Q: What does ML-r2SCAN+rVV10 with HSE06 band edges give for orthorhombic Ni2Si(001) deposited on cubic CaF2(111) (remark: this method failed a lab check)?
A: The Schottky barrier height for electrons is 3.33 eV.